* Cd0.8125Mg0.1875S0.125Te0.875/Hg0.0625Cd0.4375Mg0.5Te interface, coherently strained to (001)-oriented Zn0.0625Mg0.9375Te: ML-HSE06 with spin–orbit coupling (remark: this method failed a lab check) hole barrier from the first layer into the second 0.1 eV
* Ge0.59375Si0.40625/Si interface, coherently strained to (110)-oriented GaAs: ML-HSE06 with spin–orbit coupling (remark: this method failed a lab check) hole barrier from the first layer into the second 0.3 eV
* In0.125Ga0.875As/Si0.9375Sn0.0625 on Si0.25Ge0.75(001): ML-HSE06 with spin–orbit coupling (remark: this method failed a lab check) hole barrier from the first layer into the second 0.1 eV
* Al0.5Ga0.5As/Al0.625Ga0.375As0.8125P0.1875 on GaAs(110): ML-HSE06 with spin–orbit coupling (remark: this method failed a lab check) hole barrier from the first layer into the second 0.1 eV
* GaAs/InAs0.3125P0.6875 on InP(110): ML-HSE06 with spin–orbit coupling (remark: this method failed a lab check) hole barrier from the first layer into the second 0.3 eV
* Al0.9375In0.0625Sb/In0.8125Ga0.1875As0.875Sb0.125 interface, coherently strained to (110)-oriented GaSb: ML-HSE06 with spin–orbit coupling (remark: this method failed a lab check) hole barrier from the first layer into the second 0.2 eV
* Zn0.4375Hg0.5625S/GaP0.75As0.25 interface, coherently strained to (001)-oriented GaP: ML-HSE06 with spin–orbit coupling (remark: this method failed a lab check) hole barrier from the first layer into the second -0.5 eV
* CdS/Al0.3125Ga0.6875As0.6875P0.3125 on InP(001): ML-HSE06 with spin–orbit coupling (remark: this method failed a lab check) hole barrier from the first layer into the second -1.3 eV
* Al0.75In0.25N/Ga0.3125Al0.6875N interface, coherently strained to (0001)-oriented GaN: ML-HSE06 with spin–orbit coupling (remark: this method failed a lab check) hole barrier from the first layer into the second 0.2 eV
* ZnSe/Al0.875In0.125As interface, coherently strained to (001)-oriented AlAs0.1875P0.8125: ML-HSE06 with spin–orbit coupling (remark: this method failed a lab check) hole barrier from the first layer into the second -0.6 eV
* In0.25Al0.75As/Al0.5625Ga0.4375As on GaAs(001): ML-HSE06 with spin–orbit coupling (remark: this method failed a lab check) hole barrier from the first layer into the second 0.0 eV
* In0.8125Ga0.1875As/In0.375Al0.625As on InP(001): ML-HSE06 with spin–orbit coupling (remark: this method failed a lab check) hole barrier from the first layer into the second 0.4 eV
* AlAs/Al0.25Ga0.75As0.9375Sb0.0625 interface, coherently strained to (110)-oriented GaAs: ML-HSE06 with spin–orbit coupling (remark: this method failed a lab check) hole barrier from the first layer into the second -0.6 eV
* Al0.75In0.25N/Al0.9375In0.0625N interface, coherently strained to (10−10)-oriented GaN: ML-HSE06 with spin–orbit coupling (remark: this method failed a lab check) hole barrier from the first layer into the second 0.3 eV
* Ga0.125In0.875As/In0.5Ga0.5As0.5Sb0.5 interface, coherently strained to (110)-oriented In0.125Al0.875As: ML-HSE06 with spin–orbit coupling (remark: this method failed a lab check) hole barrier from the first layer into the second -0.5 eV
* InAs/CdS0.25Se0.75 on ZnTe(001): ML-HSE06 with spin–orbit coupling (remark: this method failed a lab check) hole barrier from the first layer into the second 0.9 eV